Machine-learning estimates, not calculations

ML-estimated HSE06 gives the Sn_Zr-Li_i pair in m-ZrO2 a pair binding energy for a Fermi level at the conduction band's bottom of 0.42 eV.
ML-HSE06 predicts that the Mn_Al-Y_Al complex in wurtzite AlN has an energy released by the reaction Mn_Al(+1) + Y_Al(0) → Mn_Al–Y_Al(+1) of 0.22 eV.